Machine-learning estimates, not calculations

3C-SiC, N on C's site next to S on C's site
functional: estimated HSE06
remark: shallow levels aren't counted
+3/+2 transition level relative to the CBM (downward): 0.46 eV

cubic Y2O3, F on the O sublattice directly beside a single Nb atom replacing Y
functional: ML-estimated HSE06
remark: shallow levels aren't counted
charge transition level (+2/+1) below the conduction band minimum: 1.9 eV

zinc-blende CdTe, As on Te's site next to Mg on Cd's site
functional: ML-estimated HSE06
remark: shallow levels aren't counted
transition level below conduction band (+1/-1): 1.26 eV

α-quartz SiO2, first-neighbour pair formed by Al occupying one Si site and one Sr atom in place of a host Si atom
functional: surrogate HSE06
remark: shallow levels aren't counted
transition level below conduction band (-2/-3): 2.98 eV

monoclinic HfO2, As on Hf's site next to interstitial K
functional: ML-predicted HSE06
remark: shallow levels aren't counted
charge transition level (0/-2) below the conduction band minimum: 1.24 eV

zinc-blende ZnTe, interstitial Li beside Ge in place of one Zn atom
functional: estimated HSE06
remark: shallow levels aren't counted
+3/+1 transition level relative to the CBM (downward): 1.82 eV

SiGe, ordered as zinc blende (the real alloy is random), Hf at a Ge site paired with a Fe_i interstitial
functional: estimated HSE06
remark: shallow levels aren't counted
E_C − ε(+1/0): 0.54 eV

wurtzite ZnO, nearest-neighbor pair of a Mo_Zn substitution and Ga replacing a Zn atom
functional: ML-predicted HSE06
remark: shallow levels aren't counted
energy of the +4/+3 transition below the conduction band bottom: 2.1 eV

zinc-blende AlAs, Ga at an Al site paired with Sr at an Al site
functional: estimated HSE06
remark: shallow levels aren't counted
depth of the +1/0 level below the CBM: 1.79 eV

α-Al2O3, complex of In substituting for Al and a Mg atom occupying an Al site
functional: estimated HSE06
remark: shallow levels aren't counted
depth of the -1/-3 level below the CBM: 0.01 eV

monoclinic ZrO2, chlorine atom occupying an oxygen site paired with a cobalt interstitial
functional: surrogate HSE06
remark: shallow levels aren't counted
+4/+3 thermodynamic level below the CBM: 4.12 eV

wurtzite AlN (P63mc), Fe_Al-Zn_Al pair
functional: ML-HSE06
remark: shallow levels aren't counted
energy of the 0/-1 transition below the conduction band bottom: 4.45 eV

wurtzite BeO, Te substituting for O paired with one Be atom in place of a host O atom at nearest-neighbour distance
functional: ML-estimated HSE06
remark: shallow levels aren't counted
-3/-4 level below the conduction band minimum: 1.1 eV

fluorite CaF2, Li_i interstitial beside an O_F substitution
functional: ML-estimated HSE06
remark: shallow levels aren't counted
transition level below conduction band (+1/0): 6.23 eV

zinc-blende InP (F-43m), Ga on In's site next to O on P's site
functional: surrogate HSE06
remark: shallow levels aren't counted
energy of the 0/-1 transition below the conduction band bottom: 0.05 eV

alpha-quartz GeO2 (P3121), Li on Ge's site next to interstitial vanadium (V, which isn't a vacancy)
functional: ML-predicted hybrid DFT (HSE06)
remark: shallow levels aren't counted
(1-/0) charge transition level below the CBM: 1.8 eV

β-Ga2O3, Br_O-W_Ga complex
functional: estimated HSE06
remark: shallow levels aren't counted
energy of the +3/+2 transition below the conduction band bottom: 2.26 eV